# Surrogate-model predictions for known or invented materials (not calculations)

ML-r2SCAN+rVV10 run on C₁₄H₁₃Ta₅O₂S (P1̄, no. 2) finished: energy offset between the first and second valence bands = 0.087 eV
ML-r2SCAN+rVV10 run on C18H14F4O6Zn (P-1) finished: energy offset between the first and second valence bands = 0.056 eV
ML-r2SCAN+rVV10 run on Bi₃SCl₇ (P3m1, no. 156) finished: energy offset between the first and second valence bands = 0.014 eV
ML-r2SCAN+rVV10 run on KSc₃ZnSe₆ (P1̄, no. 2) finished: energy offset between the first and second valence bands = 0.026 eV